Rough figures, taken from calculations and perturbed at random

Cu2O, interstitial Pd atoms carrying total charge 0, cuprite
functional: approximate r2SCAN
migration barrier (in all three dimensions): 0.38 eV

anatase TiO2, interstitial Fe in the +3 charge state, unpaired electrons: 5
functional: approximate r2SCAN
migration enthalpy (in all three dimensions): 0.81 eV

SiGe, Be atom at an interstitial site [+2], ordered zinc-blende
functional: approximate HSE06
rate-limiting migration barrier (in all three dimensions): 0.56 eV

WS2 (P63/mmc), interstitial Au diffusion, bulk 2H, charge +1
functional: approximate r2SCAN
remark: r2SCAN's barrier changed by -0.10 eV from the smaller supercell to the larger, so it may not be converged in the cell's size
migration energy (within the (0 0 1) plane): 0.38 eV